Estimated by a model fitted to DFT

{"compound": "CdTe", "system": "O on the Te site paired with a Te vacancy carrying total charge 0, zinc-blende", "method": "ML-estimated r2SCAN", "activation energy for migration [eV]": 1.63}
{"compound": "TiO2", "space_group": "I41/amd", "system": "interstitial Ru diffusion, anatase, charge 0", "method": "surrogate r2SCAN", "migration energy [eV]": 1.32}
{"compound": "La2O3", "system": "diffusing Bi interstitials in the +3 charge state, hexagonal", "method": "ML-estimated r2SCAN", "migration barrier [eV]": 1.41}
{"compound": "Al2O3", "system": "0 state of Te_O + V_O complex, θ-phase", "method": "ML-r2SCAN", "rate-limiting migration barrier [eV]": 4.35}
{"compound": "wurtzite BeO", "system": "vacancy-mediated S_O (V_O partner), q = 0", "method": "ML-predicted r2SCAN", "migration energy [eV]": 5.15}
{"compound": "4H-SiC", "system": "Ni atom at an interstitial site in charge state +1", "method": "ML-HSE06", "long-range migration barrier [eV]": 1.67}
{"compound": "monoclinic ZrO2", "system": "-6 state of vacancy-mediated Ca_Zr (V_Zr partner)", "method": "ML-estimated r2SCAN", "kinetic barrier to long-range diffusion [eV]": 2.45}
{"compound": "SrTiO3", "space_group": "I4/mcm", "system": "mobile interstitial W with charge +4, tetragonal", "method": "ML-estimated HSE06", "migration energy [eV]": 2.61}